Estimated by a model fitted to DFT

Task: estimate the surrogate r²SCAN+rVV10 result for the cubic HoTl(100)/orthorhombic Si2N2O(100) interface (remark: this method failed a lab check: work of separation).
Answer: work of separation W_sep 3.82 J/m^2

Q: What does surrogate r²SCAN+rVV10 give for the orthorhombic RuB2(100)/orthorhombic Ru5Si3(110) interface?
A: The work of separation W_sep is 4.86 J/m^2.

Q: What does surrogate r²SCAN+rVV10 give for the FeB-type ZrGe(110)/body-centered tetragonal In(110) interface?
A: The work of separation W_sep is 1.58 J/m^2.

Q: What does surrogate r²SCAN+rVV10 give for the β-Ta2N(0001)/cubic YZn(110) interface?
A: The work of separation W_sep is 3.59 J/m^2.

Q: What does surrogate r²SCAN+rVV10 give for I4/mmm HfH2(101) on P-3m1 Ho2O2Se(0001) (remark: this method failed a lab check: work of separation)?
A: The work of separation W_sep is 1.42 J/m^2.

Q: What does surrogate r²SCAN+rVV10 give for the tetragonal NbAs(103)/δ-Ni2Si(100) interface?
A: The work of separation W_sep is 2.73 J/m^2.

Q: What does surrogate r²SCAN+rVV10 give for the cubic TiRu(100)/trigonal MgCl2(0001) interface (remark: this method failed a lab check: work of separation)?
A: The work of separation W_sep is 0.53 J/m^2.

Q: What does surrogate r²SCAN+rVV10 give for the cubic FeRh(100)/cubic LuPd(100) interface?
A: The work of separation W_sep is 3.79 J/m^2.

Task: estimate the surrogate r²SCAN+rVV10 result for the L12 NbRh3(110)/rock-salt KF(100) interface (remark: this method failed a lab check: work of separation).
Answer: work of separation W_sep 0.87 J/m^2

Q: What does surrogate r²SCAN+rVV10 give for I4/mmm Mn3Ga(001) on P21/c Ca3WO6(010) (remark: this method failed a lab check: work of separation)?
A: The work of separation W_sep is 1.65 J/m^2.

Task: estimate the surrogate r²SCAN+rVV10 result for the orthorhombic RuGa2(001)/orthorhombic SrCaGe(001) interface.
Answer: work of separation W_sep 1.83 J/m^2

Q: What does surrogate r²SCAN+rVV10 give for the hexagonal PtSb(10-10)/cubic HfN(100) interface?
A: The work of separation W_sep is 1.59 J/m^2.

Q: What does surrogate r²SCAN+rVV10 give for the orthorhombic SrCaSi(101)/monoclinic LuNbO4(110) interface?
A: The work of separation W_sep is 1.79 J/m^2.

Q: What does surrogate r²SCAN+rVV10 give for P42/mnm IrO2(100) on P21/c NdPO4(010) (remark: this method failed a lab check: work of separation)?
A: The work of separation W_sep is 1.12 J/m^2.

Task: estimate the surrogate r²SCAN+rVV10 result for the hexagonal Y5Ge3(0001)/L10 NbIr(101) interface.
Answer: work of separation W_sep 2.8 J/m^2

Task: estimate the surrogate r²SCAN+rVV10 result for the cubic ScPdSb(100)/cubic PbTe(100) interface.
Answer: work of separation W_sep 1.38 J/m^2

Q: What does surrogate r²SCAN+rVV10 give for the cubic TiC(100)/tetragonal Hf2Ge(211) interface?
A: The work of separation W_sep is 2.94 J/m^2.

Q: What does surrogate r²SCAN+rVV10 give for P63/mmc Tm(0001) on Pnma PtGe(001)?
A: The work of separation W_sep is 3.86 J/m^2.

Task: estimate the surrogate r²SCAN+rVV10 result for the hcp Lu(10-11)/orthorhombic SrGd2O4(001) interface (remark: this method failed a lab check: work of separation).
Answer: work of separation W_sep 2.21 J/m^2

Task: estimate the surrogate r²SCAN+rVV10 result for the fcc Pd(100)/tetragonal ZrH2(101) interface.
Answer: work of separation W_sep 3.77 J/m^2

Task: estimate the surrogate r²SCAN+rVV10 result for P63/mmc Ta2AlC(0001) on P-3m1 TiSe2(0001).
Answer: work of separation W_sep 2.34 J/m^2

Task: estimate the surrogate r²SCAN+rVV10 result for the tetragonal Zr5Te4(100)/tetragonal ZnSnP2(110) interface (remark: this method failed a lab check: work of separation).
Answer: work of separation W_sep 1.16 J/m^2

Task: estimate the surrogate r²SCAN+rVV10 result for Pm-3m LaZn(100) on I4/mcm Co2B(211).
Answer: work of separation W_sep 3.59 J/m^2

Q: What does surrogate r²SCAN+rVV10 give for the SnSe(100) [Pnma]/tetragonal MnO2(100) interface?
A: The work of separation W_sep is 0.72 J/m^2.

Task: estimate the surrogate r²SCAN+rVV10 result for Fd-3m MgAl2O4(110) on Pnma GdScO3(001).
Answer: work of separation W_sep 2.84 J/m^2

Q: What does surrogate r²SCAN+rVV10 give for the cubic LaZn(110)/hexagonal ZnO(11-20) interface (remark: this method failed a lab check: work of separation)?
A: The work of separation W_sep is 2.07 J/m^2.

Task: estimate the surrogate r²SCAN+rVV10 result for P-3m1 ZrSe2(0001) on Fm-3m Ar(110).
Answer: work of separation W_sep 0.13 J/m^2

Q: What does surrogate r²SCAN+rVV10 give for the rock-salt NdTe(100)/hexagonal BeO(10-10) interface (remark: this method failed a lab check: work of separation)?
A: The work of separation W_sep is 0.86 J/m^2.

Q: What does surrogate r²SCAN+rVV10 give for the tetragonal NbAs(001)/rhombohedral NaYS2(10-14) interface (remark: this method failed a lab check: work of separation)?
A: The work of separation W_sep is 1.25 J/m^2.

Q: What does surrogate r²SCAN+rVV10 give for the anti-ThCr2Si2-type La2BiO2(103)/cubic FeRh(110) interface?
A: The work of separation W_sep is 1.77 J/m^2.

Q: What does surrogate r²SCAN+rVV10 give for the cubic V3Sn(100)/cubic Ir(111) interface?
A: The work of separation W_sep is 4.77 J/m^2.

Task: estimate the surrogate r²SCAN+rVV10 result for the orthorhombic FeP2(101)/tetragonal BaCu2O2(001) interface.
Answer: work of separation W_sep 1.69 J/m^2